Estimated by a model fitted to DFT

{"formula": "diamond cubic Si", "sg": "Fd-3m", "case": "complex of a Cr_i interstitial and a Mn_i interstitial", "xc": "ML-estimated HSE06", "binding energy at E_F = mid-gap [eV]": 0.55}
{"formula": "Hf0.5Zr0.5O2 in hafnia's polar orthorhombic form, with Hf and Zr in alternate (001) planes", "case": "Ta at a Hf site beside Ba on the Hf site", "xc": "ML-estimated HSE06", "energy released by the reaction Ba_Hf(-2) + Ta_Hf(0) → Ba_Hf–Ta_Hf(-2) [eV]": 0.18}
{"formula": "CuAu-type InGaAs2", "case": "Ga on In's site next to Ni on In's site, an ordered alloy", "xc": "estimated HSE06", "binding energy (positive if they attract) (Fermi level at the conduction band's bottom) [eV]": -0.07}
{"formula": "4H-SiC", "case": "Mg on Si's site next to Zn on Si's site", "xc": "surrogate HSE06", "pair binding energy for a Fermi level at the conduction band's bottom [eV]": -1.92}
{"formula": "α-Ge", "case": "In on Ge's site next to interstitial Mn", "xc": "ML-predicted HSE06", "binding energy (positive if they attract) (In_Ge(-1) + Mn_i(+1) → In_Ge–Mn_i(0)) [eV]": 0.55}
{"formula": "zincite (ZnO)", "case": "La_Zn-Si_Zn complex", "xc": "ML-estimated HSE06", "binding energy associated with La_Zn(+1) + Si_Zn(+2) → La_Zn–Si_Zn(+3) [eV]": -0.81}
{"formula": "sinoite (disilicon dinitride oxide)", "case": "N vacancy defect paired with an interstitial vanadium atom", "xc": "ML-HSE06", "Eb for (Vac_{N}–vanadium_{i})^{3+} formed from Vac_{N}^{1+} + vanadium_{i}^{2+} (energy cost of separating the pair) [eV]": -0.23}
{"formula": "α-Al2O3", "sg": "R-3c", "case": "nitrogen interstitial beside a chromium interstitial", "xc": "ML-predicted HSE06", "binding energy for Cr_i(-1) + N_i(-1) → Cr_i–N_i(-2) [eV]": 0.39}
{"formula": "zinc-blende GaP", "case": "nearest-neighbour pair of N at an interstitial site and substitutional As on the P site", "xc": "ML-HSE06", "fixed-charge binding energy for As_P(0) + N_i(0) → As_P–N_i(0) [eV]": 0.12}
{"formula": "c-BN", "case": "As occupying one N site with one O atom in place of a host N atom as its nearest neighbour", "xc": "ML-predicted HSE06", "pair binding energy at total charge -1 [eV]": 0.94}
{"formula": "β-Ga2O3", "case": "interstitial Li atom immediately neighbouring the H interstitial", "xc": "surrogate HSE06", "pair binding energy at total charge +2 [eV]": -0.23}
{"formula": "polar orthorhombic HfO2", "case": "Cu interstitial paired with one Zr atom in place of a host Hf atom at nearest-neighbour distance", "xc": "ML-HSE06", "complex binding energy, Zr_Hf(0) + Cu_i(+1) → Zr_Hf–Cu_i(+1) [eV]": 0.05}
{"formula": "alpha-quartz SiO2", "sg": "P3221", "case": "complex of substitutional silver on the silicon sublattice and carbon at a silicon site", "xc": "ML-estimated HSE06", "binding energy associated with Ag_Si(-2) + C_Si(0) → Ag_Si–C_Si(-2) [eV]": 1.2}
{"formula": "bixbyite In2O3", "case": "Be on In's site next to Mg on In's site", "xc": "ML-estimated HSE06", "binding energy (positive if they attract) (Be_In(-1) + Mg_In(-1) → Be_In–Mg_In(-2)) [eV]": -0.33}
{"formula": "MgO", "sg": "Fm-3m", "case": "Li on Mg's site next to interstitial F", "xc": "ML-HSE06", "Fermi-level-dependent binding energy at the conduction band's bottom [eV]": -0.2}
{"formula": "cuprite Cu2O", "case": "C_O-Li_Cu complex", "xc": "ML-predicted HSE06", "binding energy of the neutral pair [eV]": -0.17}
{"formula": "β-Si3N4", "case": "P on Si's site next to Zr on Si's site", "xc": "ML-predicted HSE06", "binding energy associated with P_Si(-1) + Zr_Si(-1) → P_Si–Zr_Si(-2) [eV]": 0.77}
{"formula": "diamond", "case": "complex of an In_C substitution and a C_i interstitial", "xc": "ML-predicted HSE06", "binding energy (positive if they attract) (between neutral defects) [eV]": 3.33}
{"formula": "anatase TiO2", "sg": "I41/amd", "case": "F substituting for O adjacent to interstitial N", "xc": "ML-estimated HSE06", "fixed-charge binding energy (q = +2) [eV]": -0.01}
{"formula": "zinc-blende GaAs", "sg": "F-43m", "case": "Li_i-O_i complex", "xc": "estimated HSE06", "binding energy (positive if they attract) (between neutral defects) [eV]": 0.26}
{"formula": "α-SnO", "sg": "P4/nmm", "case": "1NN complex of the Br_O substitutional defect with the Te-on-O substitution", "xc": "ML-predicted HSE06", "E_B (neutral) [eV]": 0.1}
{"formula": "m-ZrO2", "case": "S_O substitution beside a gallium atom occupying a zirconium site", "xc": "ML-HSE06", "charge-conserving binding energy for Ga_Zr(+1) + S_O(+6) → Ga_Zr–S_O(+7) [eV]": 2.5}
{"formula": "rutile SnO2", "case": "Cl_O-Fe_i complex", "xc": "ML-HSE06", "complex binding energy with E_F at the valence band's top [eV]": -1.39}
{"formula": "InGaZnO4", "sg": "P2/m", "case": "1NN complex of Ge on the In sublattice with the As-on-In substitution, an ordered alloy", "xc": "ML-estimated HSE06", "binding energy of the complex formed via As_In(+2) + Ge_In(+1) → As_In–Ge_In(+3) [eV]": -0.45}
{"formula": "α-BeO", "case": "B_Be-Ba_Be complex", "xc": "ML-predicted HSE06", "binding energy of the complex formed via B_Be(-4) + Ba_Be(0) → B_Be–Ba_Be(-4) [eV]": 1.36}
{"formula": "GaN", "case": "vanadium interstitial complexed with a Fe atom occupying a Ga lattice site", "xc": "ML-estimated HSE06", "complex binding energy (Fe_Ga× + vanadium_i•• ⇌ (Fe_Ga-vanadium_i)••, positive = bound) [eV]": 1.04}
{"formula": "wurtzite aluminium nitride", "case": "zinc dopant on an aluminum site adjacent to vanadium in an interstitial position", "xc": "ML-predicted DFT-HSE06", "pair binding energy (positive means attraction) for neutral defects [eV]": 4.36}
{"formula": "rhombohedral LaAlO3", "case": "Ca_La-Hf_Al complex", "xc": "ML-estimated HSE06", "binding energy for Ca_La(0) + Hf_Al(+1) → Ca_La–Hf_Al(+1) [eV]": 0.15}
{"formula": "hafnon, HfSiO4", "case": "Al_Hf-Ga_Si complex", "xc": "ML-estimated HSE06", "binding energy in the neutral charge state [eV]": 1}
{"formula": "zinc-blende ZnSe", "case": "single C interstitial adjacent to one Al atom in place of a host Zn atom", "xc": "surrogate HSE06", "binding energy (positive if they attract) (Al_Zn(+1) + C_i(+2) → Al_Zn–C_i(+3)) [eV]": -0.72}
{"formula": "zinc-blende AlAs", "case": "interstitial Be atom and one Hf atom in place of a host Al atom side by side", "xc": "surrogate HSE06", "binding energy of the +1 complex [eV]": 0.45}